Surrogate-model predictions (not calculations):

With ML-r2SCAN+rVV10, we obtain for P63/mmc PdTe(10-10) on P6422 TaSi2(0001) a Φ(film) − Φ(substrate) of 0.75 eV. With ML-r2SCAN+rVV10, we obtain for Pm-3m LaPb3(100) on Fm-3m Cu(110), fit 3 a Φ(film) − Φ(substrate) of -1.00 eV. Calculations on the SrNb4O6(001) [P4/mmm]/TiSi2(010) [Cmcm] interface with ML-r2SCAN+rVV10 yield a Φ(film) − Φ(substrate) of -1.01 eV. With ML-r2SCAN+rVV10, we obtain for the HfN(100) [Fm-3m]/Y2C(0001) [R-3m] interface a Φ(film) − Φ(substrate) of -1.82 eV. Calculations on the LiZn(111) [Fd-3m]/Y2C3(100) [I-43d] interface with ML-r2SCAN+rVV10 yield a Φ(film) − Φ(substrate) of 0.00 eV. With ML-r2SCAN+rVV10, we obtain for the Ba2Nb5O9(001) [P4/mmm]/CrB4(001) [Pnnm] interface, fit 2 a Φ(film) − Φ(substrate) of -1.98 eV. Calculations on the Mo2B(001) [I4/mcm]/Cu(111) [Fm-3m] interface, fit 4 with ML-r2SCAN+rVV10 yield a Φ(film) − Φ(substrate) of 0.04 eV. With ML-r2SCAN+rVV10, we obtain for Fd-3m Fe3O4(100) on Pm-3m LaB6(111) a Φ(film) − Φ(substrate) of 0.44 eV. With ML-r2SCAN+rVV10, we obtain for Pa-3 CoS2(100) on Fd-3m LaPt2(100) a Φ(film) − Φ(substrate) of 1.48 eV. Calculations on the TiN(100) [Fm-3m]/TiAl(101) [P4/mmm] interface with ML-r2SCAN+rVV10 yield a Φ(film) − Φ(substrate) of -1.57 eV. With ML-r2SCAN+rVV10, we obtain for the YZn(100) [Pm-3m]/Ru(10-10) [P6_3/mmc] interface a Φ(film) − Φ(substrate) of -0.89 eV. With ML-r2SCAN+rVV10, we obtain for the Na(110) [Im-3m]/Ho(0001) [P6_3/mmc] interface a Φ(film) − Φ(substrate) of -0.48 eV.